Machine-learning estimates

When interstitial Hf (Hf$_\text{i}$) in rhombohedral CdAlSbTe (R3m) (growth conditions giving the lowest defect formation energy) is calculated with ML-r2SCAN+rVV10 with HSE06 band edges (remark: further charges may be stable), the formation energy with the Fermi level at midgap is 3.42 eV. We ran ML-r2SCAN+rVV10 with HSE06 band edges on a Ga dopant on a Ti site (Ga$_\text{Ti}$) in rhombohedral titanium disulfide (R$\bar{3}$m) (growth conditions giving the lowest defect formation energy) (remark: further charges may be stable) and found that its formation energy with the Fermi level at midgap is 1.15 eV. We ran ML-r2SCAN with HSE06 band edges on a V$_{Li}$ center in Na$_{3}$LiU$_{2}$S$_{6}$ (C2/m) (at the defect's most favorable μ limit) (remark: further charges may be stable) and found that its formation energy with the Fermi level at midgap is 0.34 eV. We ran an ML model of the study of a defect (r2SCAN+rVV10, against HSE06's band edges) on a B dopant on a Ge site (B$_\text{Ge}$) in monoclinic Ag$_{2}$ZnGeSe$_{2}$S$_{2}$ (C2) (remark: further charges may be stable) and found that its defect formation energy E$_{f}$ (E$_{F}$ at midgap, most favorable chemical potentials) is 0.75 eV. We ran ML-r2SCAN with HSE06 band edges on a Fe dopant on a Mn site (Fe$_\text{Mn}$) in orthorhombic Er$_{2}$MnS$_{5}$ (Pnma) (growth conditions giving the lowest defect formation energy) (remark: further charges may be stable) and found that its formation energy with the Fermi level at midgap is 0.43 eV. When interstitial Te in K2LaNpTe4 (P2/m) (in the growth that favours it most) is calculated with ML-r2SCAN+rVV10 with HSE06 band edges (remark: further charges may be stable), the formation energy with the Fermi level at midgap is 1.48 eV. When an Y-on-Ba antisite (Y$_\text{Ba}$) in cubic Ba$_{7}$YF$_{17}$ (F$\bar{4}$3m) (growth conditions giving the lowest defect formation energy) is calculated with ML-r2SCAN with HSE06 band edges (remark: further charges may be stable), the formation energy with the Fermi level at midgap is -2.43 eV. We ran an ML model of the study of a defect (r2SCAN, against HSE06's band edges, with one trapped carrier's self-interaction removed) on interstitial B in BaSr(O2)2 (P21/m) (remark: further charges may be stable) and found that its defect formation energy E$_{f}$ (E$_{F}$ at midgap, most favorable chemical potentials) is 2.75 eV. When a Co dopant on a Mg site (Co$_\text{Mg}$) in tetragonal magnesium boron nitride (P4/mmm) (growth conditions giving the lowest defect formation energy) is calculated with ML-r2SCAN with HSE06 band edges (remark: further charges may be stable), the formation energy with the Fermi level at midgap is 1.14 eV. When a Rb-site vacancy (V$_\text{Rb}$) in monoclinic Rb$_{2}$Pu$_{2}$MgGe$_{3}$S$_{12}$ (C2/m) (growth conditions giving the lowest defect formation energy) is calculated with ML-r2SCAN+rVV10 with HSE06 band edges (remark: further charges may be stable), the formation energy with the Fermi level at midgap is 0.77 eV. We ran ML-r2SCAN+rVV10 with HSE06 band edges on interstitial H in Ba5Se4S (Immm) (in the growth that favours it most) (remark: further charges may be stable) and found that its formation energy with the Fermi level at midgap is 1.42 eV. When a C dopant on a P site (C$_\text{P}$) in rhombohedral K$_{4}$BeP$_{2}$ (R$\bar{3}$m) is calculated with an ML model of the study of a defect (r2SCAN, against HSE06's band edges, with one trapped carrier's self-interaction removed) (remark: further charges may be stable), the defect formation energy E$_{f}$ (E$_{F}$ at midgap, most favorable chemical potentials) is 2.78 eV.